Note: every value here is a machine-learned estimate of the named method's result; none was calculated or measured. Some random noise has been added.

Evaluating the segregation energy per dopant atom for one Fe atom in an interstitial position at the interface of Si(001) with an overlayer of Cd (remark: an idealized interface) with estimated r2SCAN gives about -0.43 eV.
For substitutional Ga at an interface site in the Os/Si(110) stack (remark: an idealized interface), the segregation energy (best interface site versus semiconductor bulk, negative values favour pile-up) at the estimated r2SCAN level of theory is -0.49 eV.
Using estimated HSE06, we find that the trap binding energy (last interstitial only, all species neutral, positive if trapped) for a vacancy decorated with two S on adjacent substitutional sites in Si-I after capturing a single W interstitial is 1.9 eV.
For a Ta dopant on a Si site adjacent to a H dopant on a Ge site in zinc-blende SiGe (an ordered alloy), we find the estimated HSE06 complex binding energy (neutral defects, isolated defects minus complex) to be 2.75 eV.
For Re on Si's site next to interstitial N in zinc-blende SiGe (F-43m, an ordered alloy), we find the estimated HSE06 binding energy (neutral pair from neutral constituents, positive if bound) to be about 1.8 eV.
For B-ended Mo2B(001) (CuAl2 type) coated with W(110), with an amount of C equivalent to 3/4 ML at the boundary (remark: this method has passed no lab check, and failed one on pairs that react), the relaxed separation work (lower of the values for leaving the impurity on the film or on the substrate) at the estimated r²SCAN+rVV10 level of theory is 3.6 J m-2.
In the case of an interface holding S impurities at 8.7e14 cm⁻² between Ag(111) and TiSi2(111) (C49 structure) (remark: this method has passed no lab check, and failed one on pairs that react), the relaxed work of adhesion from estimated r²SCAN+rVV10 is 0.82 J m-2.
The estimated r2SCAN data give the segregation energy (final minus initial energy as the dopant leaves the semiconductor interior for the best interface site) for an interface between TaGe2 and Si(110) containing interstitial Ta (remark: an idealized interface) as -2.7 eV.
For a system consisting of the interface between Co(0001) and Ta-ended TaN(10-11) (tungsten carbide structure) containing a sheet density of 6.4e14 C atoms per cm² (remark: not checked against measurements), the estimated r2SCAN film-substrate work of separation (including relaxation, with the impurity remaining on the surface where it is more stable) is 4.64 J m-2.
The value we adopt for the estimated r2SCAN work of adhesion (energy per area to part the interface into relaxed surfaces, leaving the impurity where the energy is lower) of the Pb(001)/TaSi2(10-11) (C40 type) interface with 10.8 atoms/nm² of Cl (remark: not checked against measurements) is 0.15 J m-2.
If you need the interfacial work of separation (both surfaces relaxed, impurity retained by the one that binds it more strongly) for the Sr(001)/BaO-ended BaZrO3(001) (cubic perovskite type) interface with 11.0 atoms/nm² of B (remark: this method failed a lab check: a work of adhesion's change between two substrates), estimated r²SCAN+rVV10 gives 0.7 J m-2.
The entry for a single W interstitial at the interface of Si(001) with an overlayer of amorphous Ga2O3 (remark: an idealized interface; a learned potential made the glass) records the estimated r2SCAN interface segregation energy (referenced to the dopant inside the semiconductor, negative if the best interface site attracts it) as -0.1 eV.
For Ru(0001) in contact with O-ended PdCoO2(0001) (delafossite type) across an interface containing a sheet density of 1.0e15 O atoms per cm² (remark: this method has passed no lab check, and failed one on pairs that react), estimated r²SCAN+rVV10 gives the relaxed work of separation (impurity left on the energetically preferred surface) as 0.2 J m-2.
Method: estimated r2SCAN; property: minimum segregation energy (interface minus semiconductor interior, at the most favourable site); structure: S on a host lattice site at the interface that Ge(111) forms with Ni2P (remark: an idealized interface); value: -2.3 eV.
The entry for an interstitial Sc atom bound to a monovacancy with three Ge substituted in its first shell in diamond cubic Si (Fd-3m) (remark: all defects neutral) records the estimated HSE06 interstitial trapping energy as 3.1 eV.
We consider one Nb atom in an interstitial position where VIr3 (relaxed from COD 1538096) meets Si(111) (remark: an idealized interface), for which the estimated r2SCAN segregation energy (energy change on moving the dopant from inside the semiconductor to its most stable interface site) is -2.36 eV.
We report the estimated HSE06 complex binding energy (energy cost of separating the pair) for neutral pair from neutral constituents for a defect pair of substitutional Ru and an interstitial Pd atom in diamond cubic Si (Fd-3m, No. 227) as 1.6 eV.
